formula & symmetry & system & method & remark & result \\
\hline
Ta & Im-3m & Mo in dilute solid solution & ML-r2SCAN meta-GGA & - & heat of solution from its element -0.34 eV \\
Ni–Cu–Si metallic glass (77 at.% Ni, 5 at.% Cu and 18 at.% Si) & - & - & ML-r2SCAN meta-GGA & a learned potential made the glass & formation energy -0.18 eV/atom \\